hydrogen in ruthenium at 500 K / ML-r2SCAN / ΔG_seg (bulk → GB) -0.51 eV